Estimates, from a fitted model

# ML-estimated hardness [HV]; ML-estimated thermal expansion coefficient α [10⁻⁶/K]; ML-estimated atomic volume [Å³]
Ti0.44V0.56C, 3461 8.0 9.7
Mn2.15Ge5B1.6C0.4 (P4/mbm), 712 14.1 13.4
Ir4Al4Sr3 (I-43m), 747 10.9 21
WVMoLa, 465 7.4 19.4
Cr3Ta4, 859 7.4 15.6
CuLaSrS3, 270 13.9 23
PdCuCoFe (Fm-3m), 242 14.0 12.6
AlNb4B3, 1645 7.3 12.8